Learned estimates of DFT results for real and hypothetical materials

[ML-r2SCAN with HSE06's shift] amorphous Al50Hf46Cu4 oxide (remark: a learned potential made the glass; this method failed a lab check): predicted band gap energy by the Tauc method = 5.24 eV
[ML-r2SCAN with HSE06's shift] a-(HfO2)0.456(SrO)0.356(Al2O3)0.111(BaO)0.078 (remark: a learned potential made the glass; this method failed a lab check): predicted band gap energy by the Tauc method = 5.44 eV
[ML-r2SCAN with HSE06's shift] a-Si47As8Se45 (at.%) (remark: a learned potential made the glass; this method failed a lab check): predicted band gap energy by the Tauc method = 1.94 eV
[ML-r2SCAN with HSE06's shift] a-(SrO)0.592(La2O3)0.225(Al2O3)0.183 (remark: a learned potential made the glass; this method failed a lab check): predicted band gap energy by the Tauc method = 4.87 eV
[ML-r2SCAN with HSE06's shift] a-(HfO2)0.601(Sc2O3)0.127(ZrO2)0.243(Y2O3)0.029 (remark: a learned potential made the glass; this method failed a lab check): predicted band gap energy by the Tauc method = 5.32 eV
[ML-r2SCAN with HSE06's shift] a-In7Te93 (at.%) (remark: a learned potential made the glass; this method failed a lab check): predicted band gap energy by the Tauc method = 0.52 eV
[ML-r2SCAN with HSE06's shift] a-(SiO2)0.953(Al2O3)0.026(B2O3)0.021 (remark: a learned potential made the glass; this method failed a lab check): predicted band gap energy by the Tauc method = 7.83 eV
[ML-r2SCAN with HSE06's shift] a-LaO0.629N0.581 (remark: a learned potential made the glass; this method failed a lab check): predicted band gap energy by the Tauc method = 2.62 eV
[ML-r2SCAN with HSE06's shift] a-(HfO2)0.443(ZrO2)0.389(Y2O3)0.081(TiO2)0.086 (remark: a learned potential made the glass; this method failed a lab check): predicted band gap energy by the Tauc method = 4.59 eV
[ML-r2SCAN with HSE06's shift] a-As11S89 (at.%) (remark: a learned potential made the glass; this method failed a lab check): predicted band gap energy by the Tauc method = 2.39 eV
[ML-r2SCAN with HSE06's shift] a-(SiO2)0.788(Li2O)0.212 (remark: a learned potential made the glass; this method failed a lab check): predicted band gap energy by the Tauc method = 6.79 eV
[ML-r2SCAN with HSE06's shift] amorphous Sb85In15 oxide (remark: a learned potential made the glass; this method failed a lab check): predicted band gap energy by the Tauc method = 2.75 eV